Provenance: each value below was estimated by a machine-learned model emulating the named method, and none was calculated or measured. Some random noise has been added.

Q: What is the ML-HSE06 interstitial binding energy (relative to the existing neutral cluster and a distant neutral interstitial, positive if bound) for interstitial Zn bound to a single Be4V defect in Ge (Fd-3m)? A: 2.4 eV.
In the case of one Cu atom in an interstitial position as a nearest neighbour of the Ba-on-Ge substitution in germanium, the defect binding energy (pair and separate parts all uncharged, positive means bound) from ML-HSE06 is 2.2 eV.
With exchange and correlation described by ML-HSE06, the total binding energy for a dopant-vacancy complex of composition B2Zn2V in germanium (remark: all defects neutral) is about 1.7 eV.
Going by ML-HSE06, the neutral binding energy (referenced to the two isolated neutral defects, positive if pairing is favoured) for one Br atom in place of a host Si atom in the first coordination shell of Sr occupying one Si site in SiGe should be 1.9 eV.
[ML-HSE06] The binding energy (separated minus paired, all defects neutral) for Nb at a site normally held by Ge adjacent to Be at a site normally held by Si in SiGe, ordered as zinc blende (the real alloy is random) is 1.4 eV.
For the nearest-neighbour configuration of one Al atom in an interstitial position and H occupying one Ge site in SiGe (F-43m), ML-HSE06 gives the neutral complex binding energy as 4.6 eV.
When the nearest-neighbour configuration of vanadium on the Si sublattice and substitutional O on the Ge site in SiGe, ordered as zinc blende (the real alloy is random) (remark: all defects neutral) is treated with ML-HSE06, the defect-pair binding energy is 2.28 eV.
For Cr substituting for Ge adjacent to Zn on a host lattice site in germanium, ML-HSE06 gives the binding energy (energy released when two neutral defects form a neutral pair) as -0.16 eV.
We report the ML-HSE06 binding energy (cost of moving the two defects far apart, all species neutral) for one Si atom in place of a host Ge atom with Cl at an interstitial site as its nearest neighbour in Ge (Fd-3m) as about 0.7 eV.
Turning to the Cr_Si substitutional defect adjacent to the Ta-on-Si substitution in SiGe, the ML-HSE06 defect-pair binding energy (all species neutral, positive for attraction) amounts to about 1.40 eV.
For an extra Cr atom between lattice sites and the Cr interstitial on neighbouring sites in silicon, ML-HSE06 gives the pairing energy (isolated neutral defects minus neutral pair, positive if bound) as 0.9 eV.
The value we adopt for the ML-HSE06 total binding energy (fully separated minus clustered, neutral charge states throughout) of the SeSn3V complex in silicon is 5.0 eV.
For the interstitial trapping energy for the NV complex in germanium after capturing the Mo interstitial (remark: all defects neutral), the ML-HSE06 value is 5.10 eV.
